a Eu/diamond(111) Schottky contact was studied in ML-r2SCAN with HSE06 band edges (remark: this method failed a lab check), where its electron barrier equals 3.84 eV.
Within ML-r2SCAN with HSE06 band edges, a Nb<sub>5</sub>Si<sub>3</sub>/Ge(110) Schottky contact (remark: this method failed a lab check) is found to have an electron barrier of 0.51 eV.
an IrSn<sub>2</sub>/AlGaAs<sub>2</sub>(001) Schottky contact was studied in ML-r2SCAN with HSE06 band edges (remark: this method failed a lab check), where its electron barrier equals 1.02 eV.
Within ML-r2SCAN with HSE06 band edges, a Pd<sub>2</sub>Ga/Ga<sub>2</sub>AsSb(001) Schottky contact (remark: this method failed a lab check) is found to have an electron barrier of 0.19 eV.
an YB<sub>12</sub>/c-BN(110) Schottky contact was studied in ML-r2SCAN with HSE06 band edges (remark: this method failed a lab check), where its electron barrier equals 2.60 eV.
Within ML-r2SCAN with HSE06 band edges, a RhSn/ZnO(0001) Schottky contact (remark: this method failed a lab check) is found to have an electron barrier of -0.22 eV.
a Nb<sub>3</sub>Rh/InP(001) Schottky contact was studied in ML-r2SCAN with HSE06 band edges (remark: this method failed a lab check), where its electron barrier equals 0.35 eV.
Within ML-r2SCAN with HSE06 band edges, Ti5Ge3 on Si(110) (remark: this method failed a lab check) is found to have an electron barrier of 0.35 eV.